Formula  Space group  Theory  Drude plasma frequency [eV]
tetragonal Ba$_{16}$In$_{32}$Ge$_{21}$Rh$_3$Au$_8$  No. 115  ML-r²SCAN  2.23
Pt2Cu2Au3  P-1  ML-r²SCAN  5.56
tetragonal LaNi$_2$GaSb  No. 129  ML-r²SCAN  4.05
monoclinic ZrSn$_2$Si$_3$  No. 12  ML-r²SCAN  3.67
rhombohedral Zn$_2$Fe$_2$CoIr$_2$  No. 160  ML-r²SCAN  4.76
Hf3Mn3ZnC2N3  P3m1  ML-r²SCAN  2.17
orthorhombic Hf$_4$SiC$_2$  No. 63  ML-r²SCAN  3.44
orthorhombic Mg$_9$Mn$_2$Ag$_2$SnPd$_3$  No. 44  ML-r²SCAN  3.96
orthorhombic Sc$_9$Co$_4$NiB$_4$S$_3$  No. 65  ML-r²SCAN  2.11
Ba2AgSb4Rh3Au6  Pmm2  ML-r²SCAN  3.46
CaRu2Ag2C  P4/mmm  ML-r²SCAN  3.64
rhombohedral SrPdMgZn  No. 160  ML-r²SCAN  5.29